| compound | symmetry | case | theory | remark | result |
|---|---|---|---|---|---|
| BiInO3 | R-3, no. 148 | - | ML-DFT-r2SCAN | - | average electron effective mass 0.87 m₀ |
| CaHg5Zn2S8 | P-42m, no. 111 | point defect V_S | an ML model of the study of a defect (r²SCAN, against HSE06's band edges) | further charges may be stable | defect formation energy E_f (EF at midgap, most favorable chemical potentials) 0.66 eV |
| AgGaO2 | C2/c | - | ML-DFT-r2SCAN | - | average electron effective mass 0.40 m₀ |
| C14H11O4Rb | P-42m, no. 111 | - | ML-r²SCAN+rVV10 | - | shear modulus 5.8 GPa |
| SrAgAu2Zn | I-4m2 | - | ML-DFT-r2SCAN | - | ΔHf -0.47 eV/atom |
| CeCo2Ga2 | P21/m, no. 11 | neutral point defect V_Ce, Ce-rich | ML-DFT-r2SCAN | - | E_form 3.68 eV |
| KTa0.75Nb0.25O3/NaSbO3 heterostructure, (001) orientation, at the in-plane lattice constant of K0.5Ag0.5TaO3 | - | - | an ML model of a dielectric-dependent hybrid + SOC | this method failed a lab check | electron barrier from KTa0.75Nb0.25O3 into NaSbO3 -1.06 eV |
| Cu2Zn3Ge | Fd-3m | (100) surface | ML-DFT-r2SCAN | - | WF 4.41 eV |
| YAg2BiO2Se2 | P4mm, no. 99 | - | ML-DFT-r2SCAN | - | high-frequency dielectric constant ε∞ 9.2 |
| Ni2CrGe | P4/mmm, no. 123 | - | ML-DFT-PBEsol | - | resistivity ρ at 300 K 42.3 micro-ohm cm |
| AgCo(SO4)2 | P1, no. 1 | - | ML-r²SCAN+U | - | estimated band gap 0.29 eV |
| (131)-oriented KGe3Sb2 surface | C2/m, no. 12 | - | ML-DFT-r2SCAN | - | WF 3.98 eV |
| Ba2LuAuO4 | P4/mmm | - | ML-DFT-r2SCAN | - | estimated band gap 2.53 eV |
| ordered ZnSn0.5Ge0.5P2 | I-4, no. 82 | - | ML-DFT-r2SCAN | - | direction-averaged phonon thermal conductivity of the isotopically pure crystal at room temperature from the Boltzmann transport equation with r2SCAN 37 W m-1 K-1 |
| Nb2MnFe | Fm-3m | (110) surface | ML-DFT-r2SCAN | - | surface formation energy 2.33 J m⁻² |
| Ca2RhZrO6 | P21/c, no. 14 | - | ML-DFT-r2SCAN | - | Drude plasma energy ħΩ_p 1.16 eV |
| C9H12Cl2PdBr4 | P-1, no. 2 | - | ML-r²SCAN+rVV10 | - | average electron effective mass 4.4 m₀ |
| Pu3Ti4Ni9 | P-4, no. 81 | - | ML-PBEsol + SOC | - | resistivity ρ at 300 K 157 micro-ohm cm |
| monolayer SnS2 on TaSe2 | - | - | ML-r²SCAN+rVV10 | - | unrelaxed work of adhesion 0.24 J m⁻² |
| GaSn2PAu8 | Fm-3m, no. 225 | - | ML-DFT-r2SCAN | - | Drude plasma energy ħΩ_p 5.45 eV |
| LiFe3Os2O6 | Pnn2, no. 34 | - | ML-r²SCAN+U | without LO-TO splitting | highest optical phonon frequency at Γ 711 1/cm |
| ZnAl2O4(001)–Cd(0001) interface | - | - | ML-r²SCAN+rVV10 with HSE06 band edges | - | n-type Schottky barrier 2.25 eV |
| C10Na22O2Nb | P-1, no. 2 | - | ML-r²SCAN+rVV10 | - | ΔHf -0.24 eV/atom |
| La3Fe2Sn3 | P4/mmm, no. 123 | - | ML-DFT-r2SCAN | - | resistivity ρ at 300 K 119 micro-ohm cm |